Estimates, from a fitted model

compound | ML-estimated θ_D [K]
KFe$_2$Sb$_2$ is 190
Nb$_3$ZnSe$_6$ is 250
SrGd$_3$Yb is 140
Ba0.97Ca0.03MnB2O5 is 380
ZnS$_3$N is 260
Ba$_2$GdCu$_4$AsP$_4$ is 300
YB$_3$Mo is 700
Zr13Al18V2Cu12 is 420
Pr2GeIr3 is 250
SrGe$_2$(TlO$_4$)$_2$ is 280
BaSb$_2$Ru$_2$ is 240
ZrV$_3$Ir is 340
P4/mbm Mn2.66Rh5B1.99Si0.01 is 360
P21/c Mn0.94Fe0.06NaO4 is 290
TiNb5Te11 is 210
YPd$_2$Ge is 230